Machine-learning estimates for materials that may not exist (not simulated directly):

With ML-r²SCAN, we obtain for SmCoSc in P4/m, tetragonal an ε2^inter(5 eV) of 5.84.
With ML-r²SCAN, we obtain for Y8TeMoSe4S2 in Fmm2, orthorhombic an ε2^inter(5 eV) of 6.86.